Estimated by a model fitted to DFT

| crystal | functional | remark | work of separation [J/m²] |
|---|---|---|---|
| Pm-3m LaPd3(111) on P21/m HfTe3(001) | estimated r²SCAN+rVV10 | - | 1.36 |
| hexagonal MoP(0001) deposited on tetragonal BaS3(001) | estimated r²SCAN+rVV10 | this method failed a lab check: work of separation | 3.84 |
| Fm-3m TiC(100) on Fm-3m Ir2P(110) | estimated r²SCAN+rVV10 | - | 2.79 |
| La(111)/C-terminated WC(0001) | estimated r²SCAN+rVV10 | this method has passed no lab check, and failed one on pairs that react | 5.26 |
| cubic Nb(100) deposited on tetragonal Sr2ZnN2(001) | estimated r²SCAN+rVV10 | this method failed a lab check: work of separation | 2.27 |
| cubic HfRu(100) deposited on hexagonal TiSe(10-10) | estimated r²SCAN+rVV10 | - | 2.82 |
| cubic CuS2(100) deposited on orthorhombic Pb2OClF(010) | estimated r²SCAN+rVV10 | this method failed a lab check: work of separation | 0.37 |
| cubic TiCoSb(110) deposited on cubic CoCr2O4(110) | estimated r²SCAN+rVV10 | - | 2.7 |
| P2/c InTaO4(110) on Immm RbO(001) | estimated r²SCAN+rVV10 | - | 0.42 |
| P63/mmc Be(10-11) on P-4m2 InGaP2(112) [zincblende (110)] | estimated r²SCAN+rVV10 | this method failed a lab check: work of separation | 1.49 |
| tetragonal Nb4O5(201) deposited on trigonal MgBr2(0001) | estimated r²SCAN+rVV10 | this method failed a lab check: work of separation | 0.39 |
| P6/mmm MgB2(10-11) on Pbcn FeAl3Si2(110) | estimated r²SCAN+rVV10 | - | 2.6 |
| P21/m HfSe3(001) on F-43m GaN(110) | estimated r²SCAN+rVV10 | - | 0.39 |
| cubic PaAs(100) deposited on tetragonal V3B2(201) | estimated r²SCAN+rVV10 | - | 2.92 |
| Fm-3m Ni(111) on P-3m1 TiSe2(0001) | estimated r²SCAN+rVV10 | - | 1.57 |
| cubic TbTe(100) deposited on cubic Ge(100) | estimated r²SCAN+rVV10 | this method failed a lab check: work of separation | 1.15 |
| cubic Al(110) deposited on rhombohedral PdCoO2(01-12) | estimated r²SCAN+rVV10 | - | 2.6 |
| I4/mcm Mo5Si3(110) on Fm-3m BaF2(110) | estimated r²SCAN+rVV10 | this method failed a lab check: work of separation | 0.75 |
| orthorhombic Ti9Se2(010) deposited on hexagonal Lu(0001) | estimated r²SCAN+rVV10 | - | 2.46 |
| orthorhombic CuSe2(001) deposited on tetragonal V5Si3(110) | estimated r²SCAN+rVV10 | - | 3.53 |
| Fm-3m Ir(100) on R3m BaTiO3(11-20) | estimated r²SCAN+rVV10 | this method failed a lab check: work of separation | 1.64 |
| hexagonal GaN(10-10) deposited on orthorhombic ZnO2H2(001) | estimated r²SCAN+rVV10 | - | 1.91 |
| rhombohedral LaAlO3(10-14) deposited on rhombohedral KErTe2(10-14) | estimated r²SCAN+rVV10 | - | 0.97 |
| cubic NiMnSb(111) deposited on monoclinic Nb6C5(11-1) | estimated r²SCAN+rVV10 | - | 3.5 |
| Ca(001)/N-terminated ε-TaN-type TaN(11−21) | estimated r²SCAN+rVV10 | this method has passed no lab check, and failed one on pairs that react | 2.41 |
| I4/mcm RbN3(112) on P4mm BaTiO3(100) | estimated r²SCAN+rVV10 | - | 0.73 |
| hexagonal YCo5(10-10) deposited on rhombohedral PtCoO2(11-20) | estimated r²SCAN+rVV10 | - | 3.2 |
| tetragonal NbTe4(100) deposited on tetragonal Ta2B(101) | estimated r²SCAN+rVV10 | - | 2.33 |
| Pt(001)/Nb-terminated NbB2(0001) | estimated r²SCAN+rVV10 | this method has passed no lab check, and failed one on pairs that react | 6.86 |
| cubic ThTe(110) deposited on cubic Pd(100) | estimated r²SCAN+rVV10 | - | 3.93 |
| orthorhombic LiB3O5(100) deposited on orthorhombic GdAlO3(001) | estimated r²SCAN+rVV10 | - | 2.11 |
| cubic Na2O(111) deposited on tetragonal TlInSe2(110) | estimated r²SCAN+rVV10 | - | 0.45 |